{"compound": "Y8C4Bi", "space_group": "C2/m, no. 12", "method": "ML-r2SCAN meta-GGA", "predicted E_gap [eV]": 0.00}
{"compound": "SrNi2Si", "space_group": "Pnma, no. 62", "system": "(100) surface", "method": "ML-r2SCAN meta-GGA", "work function [eV]": 2.50}
{"compound": "PdSn4 on top of GaP(001)", "method": "ML-r2SCAN with HSE06 band edges", "remark": "this method failed a lab check", "Schottky barrier Φ_n [eV]": 1.27}
{"compound": "amorphous yttrium silicon oxynitride (Y0.68Si0.32O0.865N0.53)", "method": "ML-r2SCAN meta-GGA", "remark": "a learned potential made the glass", "predicted E_g (with band tails) [eV]": 3.09}
{"compound": "W2B on top of Si(001), with P segregation", "method": "ML-r2SCAN with HSE06 band edges", "remark": "this method failed a lab check", "Schottky barrier Φ_n [eV]": 0.43}
{"compound": "crystalline Mo3YN4 on HfO2, interfacial oxygen 4.5 nm⁻²", "method": "ML-r2SCAN meta-GGA", "remark": "a learned potential made the glass; this method failed a lab check", "effective work function of the metal on the dielectric [eV]": 4.62}
{"compound": "AlAs0.6875P0.3125/In0.125Al0.625Ga0.25As0.375Sb0.625 heterojunction grown on InP(001)", "method": "ML-HSE06+SOC", "remark": "this method failed a lab check", "electron barrier from AlAs0.6875P0.3125 into In0.125Al0.625Ga0.25As0.375Sb0.625 [eV]": 0.60}
{"compound": "amorphous Sr55Zr45 oxide", "method": "ML-r2SCAN meta-GGA", "remark": "a learned potential made the glass", "ε_s": 16.4}
{"compound": "C3H2F3N3O", "space_group": "Pm, no. 6", "method": "ML-r2SCAN+rVV10", "electron band mass [m_e]": 4.3}
{"compound": "CoSnP3SeS6", "space_group": "P1, no. 1", "method": "ML-HSE06 hybrid DFT", "predicted E_gap [eV]": 2.21}
{"compound": "Sr2Ac2CuPo3O12", "space_group": "P4/mmm", "method": "ML-HSE06 hybrid DFT", "predicted E_gap [eV]": 1.20}
{"compound": "amorphous silicon magnesium oxynitride (Si0.77Mg0.23O1.64N0.086)", "method": "ML-HSE06 hybrid DFT", "remark": "a learned potential made the glass", "predicted E_g (with band tails) [eV]": 5.06}